At the ML-r²SCAN + spin-orbit coupling level, Na2Al2O3F2 (space group C2/m, monoclinic) shows a r2SCAN gap with the coupling of 4.93 eV.
At the ML-r2SCAN level, La3Mn (space group P4/mmm) shows a daylight through a 10 nm film of 23.2 %.
At the ML-HSE06 level, CuCrVO4 (space group Imma, orthorhombic) shows a reflectance below the gap of 0.188.
According to ML-r2SCAN, KTl(SeS4)2 (space group C2/m, monoclinic) has a r2SCAN gap without the coupling of 1.18 eV.
At the ML-r2SCAN level, Mo3AuO (space group Pm-3m, cubic) shows an interband ε2 (2 eV) of 28.4.
According to ML-r²SCAN+rVV10, Y6Au2NS (space group P21/c) has a density of 7.03 g/cm³.
At the ML-r2SCAN level, Mg3Au2Ga (space group P4/mmm, tetragonal) shows an elastic constant (C11) of 89 GPa.
At the ML-r2SCAN level, Y3MnSn12 (space group P4/mmm, tetragonal) shows an interband ε2 (1.25 eV) of 53.6.
According to ML-r²SCAN+rVV10, Cs5InSe4 (space group P21/c, monoclinic) has a cohesive energy of 3.02 eV/atom.
At the ML-r²SCAN+rVV10 level, BiGaSe3 (space group P21/m, monoclinic) shows a Debye temperature of 154 K.
At the ML-r²SCAN with HSE06 band edges level, Al on Ge's site in Cu2ZnGeS4 (space group I-4) (remark: further charges may be stable) shows a transition level below conduction band (0/-1) of 1.83 eV.
According to ML-r2SCAN, La6MnNi (space group I4/mmm) has a states at Fermi level of 1.00 per eV per atom.
According to ML-r²SCAN + spin-orbit coupling, AgBiW2Se8 (space group I-4, tetragonal) has a r2SCAN gap with the coupling of 0.77 eV.
At the ML-r2SCAN level, YAuGaAl (space group Cmc21, orthorhombic) shows a states at Fermi level with spin-orbit coupling of 0.276 per eV per atom.
According to ML-r2SCAN, FeCa3In (space group C2/c, monoclinic) has a spin polarisation of current of 25 %.
At the ML-r2SCAN level, ErPdIn(10-10) surface (space group P-62m, hexagonal) shows a tensile surface stress averaged over directions of 0.96 N/m.
At the ML-r²SCAN+U level, CsCuAsO4 (space group Pbca) shows a largest spin moment within a sphere of 0.70 μB.
At the ML-r2SCAN level, Fe3CoB7O21 (space group C2) shows a hole density of states mass of 6.7 m_e.
At the ML-r²SCAN+rVV10 level, a neutral H vacancy (V_H) in CH7CdN9 (space group C2/c, monoclinic) (H-rich) shows a unrelaxed formation energy of 2.56 eV.
According to ML-r²SCAN+rVV10 shifted to the HSE06 gap, C14H10N2O5Zn (space group P2, monoclinic) has a refractive index at long wavelengths of 1.81.
At the ML-r2SCAN level, Y2Pt3Ga2 (space group C2/m, monoclinic) shows a cohesive energy of 5.56 eV/atom.
According to ML-r2SCAN, KZnPO4 (potassium zinc phosphate) (space group Pna21, orthorhombic) has a gap slope with pressure of 66 meV/GPa.
At the ML-r2SCAN level, Sr2AuAl7 (space group P-4m2, tetragonal) shows a cohesive energy with spin-orbit coupling of 3.55 eV/atom.
At the ML-r²SCAN shifted to the HSE06 gap level, Ca3SeO6 (space group R3, rhombohedral) shows a Abbe number of 40.3.
At the ML-r²SCAN+U level, Sn2V2O7 (space group P-1) shows a distance to the next conduction band of its spin of 0.07 eV.
According to ML-r2SCAN, Ba2CaRuO6 (space group P21/c) has a log moment slope with log volume of 0.09.
At the ML-r²SCAN shifted to the HSE06 gap + spin-orbit coupling level, SrIrTlH6 (space group F-43m, cubic) shows a refractive index at long wavelengths of 2.30.
According to ML-r2SCAN, K8Li31Al8O32 (space group P1) has a strongest infrared line of 698 cm-1.
At the ML-r²SCAN+U and HSE06 level, Mg6NiMnO8 (space group P4/mmm) shows an electronic polarisability of 16.4 Å³ per formula unit.
According to ML-r2SCAN, ScVSe2Sb2 (space group Pnma, orthorhombic) has a hole density of states mass of 1.84 m_e.
According to ML-r²SCAN+rVV10, Ac2SnBr2 (space group P-3m1, trigonal) has an electron mass (along c) of 0.55 m_e.
At the ML-r²SCAN+rVV10 level, Na4CdP2 (space group R-3m, rhombohedral) shows a Debye temperature of the mean phonon frequency of 307 K.